Predictions of a model fitted to DFT for known or invented materials (not first-principles results)

We ran ML-r²SCAN+rVV10 with HSE06 band edges on single-layer h-BN contacted by NiSi2(111) (remark: this method failed a lab check) and found that its electron barrier is 3.20 eV.
When a dilute Ti impurity in Sc (scandium) (space group P63/mmc, no. 194) is calculated with ML-r²SCAN, the heat of solution from its element is 0.48 eV.
We ran ML-r²SCAN on the (111) surface of Zr7SnO16 (space group P-1) and found that its ionization potential is 6.98 eV.
When Ca2CeMgS5 (space group Cmc21, no. 36) is calculated with ML-r²SCAN, the hole mass is 1.80 m_e.
When PdBi2 on InAlAs2(110) is calculated with ML-r²SCAN with HSE06 band edges (remark: this method failed a lab check), the electron barrier is 0.66 eV.
When a-Si0.45Al0.29Ta0.26O1.595N0.26 is calculated with an ML model of a learned potential, the density is 3.96 g/cm³.
We ran ML-r²SCAN on Ba2Mg2Nd3O10Y (space group P1, no. 1) (at a temperature of 300 K) and found that its isotopically pure lattice thermal conductivity is 2.24 W/(m K).
When crystalline WIrN2/amorphous Al2O3 is calculated with ML-r²SCAN (remark: a learned potential made the glass; this method failed a lab check), the effective work function is 5.02 eV.
When a pair of Mg_Hf and Hf_Mg antisite defects in monoclinic double perovskite HfLa2MgO6 (charge: 0) is calculated with ML-r²SCAN+U, the energy to exchange two nearby atoms is 0.74 eV.
When antisite U on the Au sublattice (UAu) in Au3Sb4U3 (space group I-43d, no. 220) is calculated with ML-HSE06 (remark: further charges may be stable), the transition level above valence band (+1/0) is 0.70 eV.
When HfSe4Te (space group P2/m, no. 10) is calculated with ML-r²SCAN+rVV10, the mean electron effective mass is 0.32 electron masses.
We ran ML-r²SCAN on Mg6N7Si8 (space group Fmmm, no. 69) and found that its shear modulus is 76 GPa.